Surrogate-model predictions

Compound & Symmetry & Case & Theory & Result \\
\hline
α-Al2O3 & R-3c & Li on Al's site next to Sb on Al's site & ML-DFT-HSE06 & E$_{bind}$ (neutral defects, positive means attraction) 8.65 eV \\
SiC & F-43m & Hf migration by the vacancy mechanism, 3C, on C's site, paired with a vacancy of C, charge -2 & ML-predicted DFT-HSE06 & migration barrier 4.76 eV \\